the Pt(001)/Al-terminated V2AlC(0001) interface was studied in ML-r²SCAN+rVV10 (remark: this method failed a lab check), where its work of separation equals 5.20 J/m².
Within ML-r²SCAN+rVV10, the Pb(001)/YTaO4(−111) interface (remark: this method failed a lab check) is found to have a work of separation of 0.36 J/m².
the TiAl(101)/CdF2(111) interface was studied in ML-r²SCAN+rVV10 (remark: this method failed a lab check), where its work of separation equals 1.57 J/m².
Within ML-r²SCAN+rVV10, the NiAl(110)/RuO2(110) interface (remark: this method failed a lab check) is found to have a work of separation of 2.59 J/m².